Estimates for ideal, clean interfaces

With ML-estimated r²SCAN+rVV10, we obtain for HoTl(110)/Pd(111) a work of separation (WoS) of 3.74 J m⁻².
With ML-estimated r²SCAN+rVV10, we obtain for LaGa2(0001)/MgI2(0001) (remark: this method failed a lab check: work of separation) a work of separation (WoS) of 0.72 J m⁻².
Calculations on Mo2C(111)/Ir(100) with ML-estimated r²SCAN+rVV10 yield a work of separation (WoS) of 5.2 J m⁻².
Calculations on Rh(111)/KHoS2(0001) with ML-estimated r²SCAN+rVV10 (remark: this method failed a lab check: work of separation) yield a work of separation (WoS) of 0.44 J m⁻².